Machine-learning estimates, not calculations

2H-WSe2, Cu_i interstitial beside C on the W site by estimated HSE06 (remark: shallow levels aren't counted) -> thermodynamic charge transition level (+1/0) from the valence band 0.08 eV
bixbyite In2O3, Cl on O's site next to interstitial Ni by ML-estimated HSE06 -> binding energy, neutral complex from neutral partners 0.06 eV
monoclinic HfO2, single Re atom replacing Hf directly beside Ti at a site normally held by Hf by ML-estimated HSE06 (remark: shallow levels aren't counted) -> E(+1/0) − E_VBM 3.52 eV
monoclinic ZrO2, Sr_Zr-Ni_i complex by ML-predicted HSE06 -> binding energy (positive if they attract) (between neutral defects) 4.1 eV
β-Ga2O3, Nb on Ga's site next to a vacancy of Ga by surrogate HSE06 -> binding energy (positive if they attract) (between neutral defects) 5.19 eV
rock-salt MgO, complex of a single Ti atom replacing Mg and substitutional C on the Mg site at nearest-neighbour separation by estimated HSE06 (remark: shallow levels aren't counted) -> energy of the -2/-3 transition above the valence band top 6.39 eV
bulk hexagonal BN, Al on B's site next to Zr on B's site by ML-HSE06 (remark: shallow levels aren't counted) -> thermodynamic -1/-2 level above the valence band 5.45 eV
HfZrO4 (space group Pc), F on the O site next to a Fe_i interstitial, an ordered alloy by ML-HSE06 (remark: shallow levels aren't counted) -> transition level for +3/+2 relative to the VBM 2.35 eV